Estimates, from a fitted model

# ML-estimated bulk modulus [GPa]; ML-estimated polycrystalline Young's modulus [GPa]; ML-estimated maximum zone-centre phonon frequency [cm-1]; ML-estimated Debye temperature [K]
Sb₅NO₁₀, 79 109 982 343
Na₀.₉K₀.₁CaMg₂F₇, 75 94 579 506
Rb4Ba7In3O6, 32 38.0 290 179
Sm₃AlO₆ (samarium aluminum oxide), 150 170 718 428
CoHgSb₃As₄, 73 97 261 252
NdSiO₄, 140 160 975 478
NaTiGaO₄ (sodium titanium gallium oxide), 80 97 852 451
Ge₀.₀₇Si₀.₉₃, 90 148 522 578